# Output of a DFT surrogate for materials that may not exist

crystal	symmetry	functional	imaginary dielectric function ε2 (interband only) at 0.5 eV
Zr2Ti3Ge4Pd3	Cmcm	ML-r2SCAN	54